These calculated values have been blurred a little, so none is exact.

Turning to a substitutional Sb dopant paired with F in an interstitial position (Sb_Si–F_i) in c-Si, the approximate HSE06 E_bind for Fermi energy at the conduction band edge (isolated defects minus complex) amounts to about 0.71 eV.
Question: For a Mg atom occupying a Hf lattice site paired with a N atom occupying an O lattice site (MgHf–NO) in ordered Hf0.5Zr0.5O2 (Pc, an ordered alloy) (remark: the host may rearrange around Mg_Hf–N_O(0)), what is the E_bind for (Mg_Hf–N_O)⁰ formed from Mg_Hf²⁻ + N_O²⁺ (isolated defects minus complex) in approximate PBE0? Answer: about 1.0 eV.
As for an Al atom occupying a Si lattice site paired with a P atom occupying a Si lattice site (AlSi–PSi) in Si2N2O (Cmc2_1), the E_bind for (Al_Si–P_Si)²⁻ formed from Al_Si¹⁻ + P_Si¹⁻ (isolated defects minus complex) with approximate PBE0 comes out at about -0.7 eV.
For a system consisting of a Nb atom occupying a Hf lattice site paired with a Sn atom occupying a Hf lattice site (NbHf–SnHf) in monoclinic HfO2 (P2_1/c), the approximate HSE06 E_bind for Fermi level at the host's own trapped hole's level (isolated defects minus complex) is about -0.31 eV.
Entry for a Ga vacancy defect paired with H in an interstitial position (Vac_Ga–H_i) in GaSb-I (remark: the host may rearrange around H_i(-1)): approximate HSE06 E_bind for Fermi energy at the conduction band edge (isolated defects minus complex) = about 0.97 eV.
We report the approximate HSE06 E_bind for Fermi energy at the conduction band edge (isolated defects minus complex) for a Zr atom occupying a Hf lattice site paired with the O self-interstitial (Zr_Hf–O_i) in ferroelectric orthorhombic HfO2 as -0.60 eV.
Approximate r²SCAN E_bind for (Al_Si–N_C)⁰ formed from Al_Si¹⁻ + N_C¹⁺ (isolated defects minus complex) for an Al atom occupying a Si lattice site paired with a N atom occupying a C lattice site (AlSi–NC) in 4H-SiC: about 0.98 eV.
Approximate r²SCAN | a Si atom occupying a Ga lattice site paired with an As vacancy defect (SiGa–VAs) in zinc-blende GaAs (F-43m) (remark: Si_Ga–v_As can rearrange into a lower defect; v_As can rearrange into a lower defect) | E_bind for (Si_Ga–Vac_As)⁰ formed from Si_Ga¹⁺ + Vac_As¹⁻ (isolated defects minus complex) | 0.4 eV
In approximate HSE06, the E_bind for Fermi energy at mid-gap (isolated defects minus complex) associated with a substitutional In dopant paired with a substitutional Se dopant (InSi–SeSi) in diamond cubic Si (Fd-3m) is 1.3 eV.
Within the approximate HSE06 approximation, the E_bind for Fermi energy at mid-gap (isolated defects minus complex) for a gallium–oxygen divacancy (VGa–VO) in monoclinic Ga2O3 (remark: v_Ga–v_O can rearrange into a lower defect; the host may rearrange around v_Ga(-2); v_Ga can rearrange into a lower defect) takes the value about 3.37 eV.
For a B atom occupying a Si lattice site paired with O in an interstitial position (B_Si–O_i) in zinc-blende Si0.5Ge0.5 (an ordered alloy) (remark: B_Si(-1) can rearrange into a lower defect), approximate HSE06 gives the E_bind for Fermi energy at mid-gap (isolated defects minus complex) as 0.10 eV.
Turning to a B atom occupying a Si lattice site paired with an O atom occupying a N lattice site (BSi–ON) in beta-Si3N4, the approximate PBE0 E_bind for (B_Si–O_N)⁰ formed from B_Si¹⁻ + O_N¹⁺ (isolated defects minus complex) amounts to 2.1 eV.
The approximate HSE06 value of the E_bind for (Cd_Ga–Ge_Ga)¹⁺ formed from Cd_Ga⁰ + Ge_Ga¹⁺ (isolated defects minus complex) for a Cd atom occupying a Ga lattice site paired with a Ge atom occupying a Ga lattice site (CdGa–GeGa) in hexagonal GaN is about 0.2 eV.
For a Fe atom occupying a Ga lattice site paired with a N atom occupying an O lattice site (FeGa–NO) in monoclinic Ga2O3 (remark: the host may rearrange around Fe_Ga–N_O(+5); Fe_Ga–N_O(+5) may not be converged), the E_bind for Fermi level at the host's own trapped hole's level (isolated defects minus complex) at the approximate HSE06 level of theory is about -0.33 eV.
Result for B on Si's site next to a vacancy of N in beta-Si3N4 (P63/m), approximate PBE0 level, E_bind for (B_Si–Vac_N)²⁺ formed from B_Si¹⁻ + Vac_N³⁺ (isolated defects minus complex): 3.94 eV.
As for a Na atom occupying a Cu lattice site paired with an O vacancy defect (NaCu–VO) in cuprite (Cu2O), the E_bind for Fermi energy at the valence band edge (isolated defects minus complex) with approximate HSE06 comes out at about -0.26 eV.
